Estimates for ideal, clean interfaces

Crystal & Functional & Work per unit area to separate the interface into two free surfaces [J m-2] \\
\hline
CsCl-type ErMg(110) grown on cubic LiZn(110) & estimated r2SCAN+rVV10 & 1.92 \\